{"formula": "FeP2O", "sg": "Pmc2_1", "xc": "ML-r2SCAN+rVV10 and PBEsol+U", "refractive index": 3.22}
{"formula": "Ba3La3Mg5Ag3Se6S8", "sg": "Cmcm", "xc": "ML-r2SCAN+rVV10 and r2SCAN", "strongest infrared line [cm-1]": 232}
{"formula": "La2Ag2O2SeS", "sg": "P4mm", "xc": "ML-r2SCAN", "electron density of states mass [m_e]": 0.32}
{"formula": "Ca5PdAg4", "sg": "P4/mmm", "xc": "ML-r2SCAN", "Poisson ratio": 0.314}